Approximate values from a learned model for real and hypothetical materials (not first-principles results)

When the (01-13) surface of BaSr2Sb2 (P-3m1) (from the bulk band edges) is calculated with ML-r2SCAN+rVV10, the ionisation energy is 3.52 eV.
When Hg1 Se5 Zn4(100) surface (I4̄m2, tetragonal) (from the bulk band edges) is calculated with ML-r2SCAN, the ionisation energy is 5.71 eV.
When the (110) surface of Zn2ZrSnO6 (Fm-3m) (from the bulk band edges) is calculated with ML-HSE06, the ionisation energy is 7.93 eV.
We ran ML-r2SCAN+rVV10 on the (102) surface of HgCdGeS4 (I-4) (from the bulk band edges) and found that its ionisation energy is 6.63 eV.
When Nd2 O6 S1(201̄) surface (C2/m, monoclinic) (from the bulk band edges) is calculated with ML-r2SCAN (remark: 4f levels left out), the ionisation energy is 6.83 eV.
We ran ML-HSE06 on the (10-11) surface of Sr3AuN3 (P63/m) (from the bulk band edges) and found that its ionisation energy is 2.89 eV.
When Al9 B1 Ni1 O18 Zr1(112̄0) surface (P6₃/m, hexagonal) (from the bulk band edges) is calculated with ML-HSE06, the ionisation energy is 7.18 eV.
When La1 S3(010) surface (P2₁2₁2, orthorhombic) (from the bulk band edges) is calculated with ML-HSE06, the ionisation energy is 6.40 eV.
When C6 Sc6 U1(010) surface (P1, triclinic) (from the bulk band edges) is calculated with ML-r2SCAN, the ionisation energy is 3.30 eV.
We ran ML-HSE06 on Li2 Mg1 O4 Si1(010) surface (Pmn2₁, orthorhombic) (from the bulk band edges) and found that its ionisation energy is 7.26 eV.
We ran ML-HSE06 on the (110) surface of Ba4Ca(CN2)4F2 (P21/c) (from the bulk band edges) and found that its ionisation energy is 5.57 eV.
When La4 O8 Ta1 Zn1(010) surface (Cmmm, orthorhombic) (from the bulk band edges) is calculated with ML-r2SCAN+U, the ionisation energy is 2.71 eV.
We ran ML-r2SCAN+rVV10 on Ac2 O2 Se1(100) surface (C2/c, monoclinic) (from the bulk band edges) and found that its ionisation energy is 5.13 eV.
We ran ML-HSE06 on the (112) surface of GdLu3S6 (P21/m) (from the bulk band edges) and found that its ionisation energy is 6.49 eV.
When Fr14 Hf8 I50 Zr1(331) surface (Fm3̄m, cubic) (from the bulk band edges) is calculated with ML-r2SCAN+rVV10, the ionisation energy is 5.89 eV.
When the (10-11) surface of Sr2BiIrO6 (R-3) (from the bulk band edges) is calculated with ML-r2SCAN, the ionisation energy is 3.24 eV.
We ran ML-r2SCAN on Ga3 P4(011̄) surface (P1, triclinic) (from the bulk band edges) and found that its ionisation energy is 5.24 eV.
When Ge1 La2 S4(100) surface (Pnma, orthorhombic) (from the bulk band edges) is calculated with ML-r2SCAN, the ionisation energy is 5.39 eV.
When Cu1 Li1 Te1(001) surface (P4/nmm, tetragonal) (from the bulk band edges) is calculated with ML-r2SCAN+rVV10, the ionisation energy is 3.78 eV.
We ran ML-HSE06 on the (110) surface of C8H23AgN2O5 (P-1) (from the bulk band edges) and found that its ionisation energy is 5.76 eV.
When Cr1 Na1 O7 P2(111̄) surface (P2₁/c, monoclinic) (from the bulk band edges) is calculated with ML-r2SCAN+U, the ionisation energy is 7.23 eV.
We ran ML-r2SCAN on As1 Na3(101̄1) surface (P6₃/mmc, hexagonal) (from the bulk band edges) and found that its ionisation energy is 2.68 eV.
We ran ML-r2SCAN+rVV10 on Br1 Cl5 Cs2 Re1(001) surface (I4mm, tetragonal) (from the bulk band edges) and found that its ionisation energy is 5.36 eV.
We ran ML-r2SCAN on the (101) surface of Rb2SrTaO3N (Pc) (from the bulk band edges) and found that its ionisation energy is 3.16 eV.